Values estimated by a neural network:

crystal; symmetry; system; functional; remark; result
SnMg2As; R32; -; ML-r²SCAN; -; plasma frequency ω_p 3.13 eV
Zn3Si2O7; C222_1; temperature: 300; ML-r²SCAN; -; directionally averaged lattice thermal conductivity κ_l at room temperature for a monoisotopic composition (Peierls–Boltzmann equation, r2SCAN) 10.0 W/m·K
NiMgH4(411) slab; I4/mcm; -; ML-RPBE; -; adsorption energy of CO calculated with the RPBE functional -0.55 eV
amorphous Y68Si23Hf9 oxide; -; -; ML-r2SCAN+rVV10; a learned potential made the glass; dens. 5.07 g/cm³
Cu3Se2/diamond(001); -; -; ML-r2SCAN with HSE06 band edges; this method failed a lab check; φ_Bn 4.13 eV
arsenic pentoxide (As2O5); P2_12_12_1; F substituting for O; an ML model of the study of a defect (r2SCAN, against HSE06's band edges, with one trapped carrier's self-interaction removed); further charges may be stable; E_f(defect) at E_F = (E_V + E_C)/2 for the most favorable chemical potentials -0.23 eV
In0.125Ga0.875As0.8125P0.1875/Al0.375Ga0.625As0.1875P0.8125 (substrate: In0.5625Al0.4375P(001)); -; -; ML-HSE06 + SOC; this method failed a lab check; valence-band offset (In0.125Ga0.875As0.8125P0.1875 minus Al0.375Ga0.625As0.1875P0.8125) 0.34 eV
HgNa2I4; P4_2/mnm; -; ML-HSE; -; ε_∞ 3.78